# Machine-learning estimates for materials that may not exist

Task: estimate the ML-r²SCAN result for Ba<sub>4</sub>PdZn in No. 123.
Answer: imaginary part of the interband dielectric function at 2 eV 8.2

Q: What does ML-r2SCAN+rVV10 shifted to the HSE06 gap give for La<sub>3</sub>NTe<sub>3</sub> in No. 14?
A: The n<sub>∞</sub> is 2.88.

Q: What does ML-r²SCAN give for the (-211) surface of RuIrO3 in P1?
A: The half the trace of the surface stress tensor (tensile positive) is 1.45 N/m.

Q: What does ML-r²SCAN give for Mg<sub>3</sub>Ti<sub>2</sub>Si<sub>4</sub>Pt<sub>6</sub>Au<sub>2</sub> in No. 14?
A: The inverse volume compressibility is 159 GPa.

Task: estimate the ML-r2SCAN+rVV10 result for Na5AuAs2 in P63/mmc.
Answer: phonon free energy at 100 K 17.4 meV/atom

Q: What does ML-r²SCAN give for Y2Fe5F21 in P2/c?
A: The m<sub>dh</sub>* is 11.9 m_e.

Task: estimate the ML-r2SCAN shifted to the HSE06 gap+SOC result for Sr<sub>2</sub>TeAt<sub>2</sub> in No. 164.
Answer: long-wavelength birefringence 0.0100

Q: What does ML-r²SCAN give for cubic Cu6TbO8 in Fm-3m, cubic?
A: The Ranganathan–Ostoja-Starzewski anisotropy index is 0.143.